Properties predicted by machine learning (not first-principles results):

When Mg8 Ni1 Pd1 Pt4 [R-3m] is calculated with ML-r2SCAN meta-GGA, the Im ε_inter at ħω = 0.5 eV is 84.
When V6TlAs2 [P-62m] is calculated with ML-r2SCAN meta-GGA, the Im ε_inter at ħω = 0.5 eV is 50.
When Al2 Ir2 Ni1 Si1 Zr3 [Amm2] is calculated with ML-r2SCAN meta-GGA, the Im ε_inter at ħω = 0.5 eV is 26.1.
We ran ML-r2SCAN meta-GGA on Ca3 Cu8 Ni1 [R3m] and found that its Im ε_inter at ħω = 0.5 eV is 106.
When Ni5 Pt1 Zn6 [Cmmm] is calculated with ML-r2SCAN meta-GGA, the Im ε_inter at ħω = 0.5 eV is 27.2.
We ran ML-r2SCAN meta-GGA on La2Ag4Al3 [Fmmm] and found that its Im ε_inter at ħω = 0.5 eV is 57.
We ran ML-r2SCAN+rVV10 on Ba1 Rh1 [P63/mmc] and found that its Im ε_inter at ħω = 0.5 eV is 12.1.
We ran ML-r2SCAN meta-GGA on Pt2CoAl [I4/mmm] and found that its Im ε_inter at ħω = 0.5 eV is 18.5.
When ScInO2 [R-3m] is calculated with ML-r2SCAN meta-GGA, the Im ε_inter at ħω = 0.5 eV is 3.52.
We ran ML-r2SCAN meta-GGA on Ca10La3Pd5 [P3121] and found that its Im ε_inter at ħω = 0.5 eV is 73.
We ran ML-r2SCAN meta-GGA on AgZn4 [I4/m] and found that its Im ε_inter at ħω = 0.5 eV is 69.
When Cu2 Sr1 Zn5 [Immm] is calculated with ML-r2SCAN meta-GGA, the Im ε_inter at ħω = 0.5 eV is 92.